formula; symmetry; theory; formation energy [eV per atom]
Mg2PoMoO6; #12; ML-r2SCAN+U; -2.13
VMgBiCaO6; #11; ML-r2SCAN; -2.58
VBa4O5; #166; ML-r2SCAN+U; -2.66
PbPtBi; P213; ML-PBEsol; -0.19